Approximate values: calculated results with some random noise added.

Approximate r2SCAN+rVV10 with HSE06 band edges | zirconium trisulfide/Sb2Te2Se bilayer (remark: this method failed a lab check: barrier for holes) | hole barrier from the lower sheet into the upper | 1.80 eV
With approximate HSE06, the binding energy (positive if they attract) (Fermi level at mid-gap) for the complex formed by Mg incorporated on the Hf sublattice and Al incorporated on the Hf sublattice in HfO2 (hafnium oxide) (Pca2_1) is -0.09 eV.
If approximate r2SCAN+rVV10 is used for strontium nitride bromide (10-11) on top of magnesium fluoride (100), the resulting work of separation is about 0.53 J/m².
As for F as an interstitial at the interface of In0.5Al0.5P on In0.5Ga0.5P(001) (1.55×10¹⁴ per cm²), the energy relative to the main interface site (as an interstitial, in the interior of In0.5Ga0.5P) with approximate r2SCAN comes out at about 0.58 eV.
